| Compound | Functional | Remark | Separation work [J/m2] |
|---|---|---|---|
| tetragonal SnO2 (100) covered by hexagonal TlInS2 (0001) | ML-r²SCAN+rVV10 | this method failed a lab check | 0.31 |
| P-6m2 InSe(0001) on Imm2 Cu2SnTe3(010) | ML-r²SCAN+rVV10 | this method failed a lab check | 0.19 |
| orthorhombic Ag2GeS3 (100) covered by tetragonal CuGaS2 (101) | ML-r²SCAN+rVV10 | this method failed a lab check | 0.45 |
| tetragonal HfO2 (001) covered by rhombohedral Ge4As2Te7 (0001) | ML-r²SCAN+rVV10 | this method failed a lab check | 0.31 |
| P6/mmm LaCu2(10-11) on P63/mmc RhTe(10-10) | ML-r²SCAN+rVV10 | this method failed a lab check | 2.13 |
| orthorhombic YCuS2 (001) covered by fluorite-type NiSi2 (110) | ML-r²SCAN+rVV10 | this method failed a lab check | 0.70 |
| Fm-3m HgF2(110) on P63/mmc Nb2GaC(0001) | ML-r²SCAN+rVV10 | this method failed a lab check | 4.65 |
| orthorhombic LaOS (110) covered by monoclinic TiS3 (001) | ML-r²SCAN+rVV10 | this method failed a lab check | 0.48 |
| rhombohedral Sb (0001) covered by rhombohedral Ni3S2 (10-11) | ML-r²SCAN+rVV10 | this method failed a lab check | 0.70 |
| CsCl-type TbZn (110) covered by rhombohedral YOF (0001) | ML-r²SCAN+rVV10 | this method failed a lab check | 0.96 |
| delafossite PtCoO2 (01-12) covered by trigonal SnSe2 (0001) | ML-r²SCAN+rVV10 | this method failed a lab check | 0.70 |
| cubic SnTe (100) covered by cubic Si (111) | ML-r²SCAN+rVV10 | this method failed a lab check | 1.39 |